Surrogate-model predictions

Crystal	Symmetry	Case	Functional	Remark	Result
monoclinic HfO₂	P2₁/c, no. 14	nearest-neighbor Ba_Hf–La_Hf pair	estimated DFT-HSE06	shallow levels aren't counted	(0/-) charge transition level above the VBM 0.93 eV
cubic In₂O₃	-	nearest-neighbor Ba_In–Nᵢ pair	ML-estimated DFT-HSE06	-	complex binding energy (isolated defects minus complex) for Fermi level at the host's own trapped hole's level 0.68 eV
Si-I	-	nearest-neighbor Cu_Si–Fᵢ pair	estimated DFT-HSE06	-	complex binding energy (isolated defects minus complex) for (Cu_Si–Fᵢ) (q = +1) from Cu_Si (q = 0) + Fᵢ (q = +1) 0.91 eV
3C-SiC	F-43m	Al on Si's site next to Cl on C's site	ML-predicted DFT-HSE06	-	complex binding energy (isolated defects minus complex) for neutral defects 3.36 eV
Rh	Fm-3m	F migration by the interstitial mechanism, fcc	ML-predicted DFT-r2SCAN	-	migration barrier 0.64 eV
BAs	F-43m	Ta migration by the interstitial mechanism, zinc-blende, charge -1	ML-DFT-r2SCAN	-	migration barrier 2.64 eV
wurtzite GaN	-	migration of the Cr interstitial, +2 charge state	ML-DFT-r2SCAN	-	migration barrier 1.56 eV
HfZrO₄	Pc, no. 7	nearest-neighbor F_O–Ge_Hf pair, an ordered alloy	surrogate DFT-HSE06	-	complex binding energy (isolated defects minus complex) for neutral defects 1.23 eV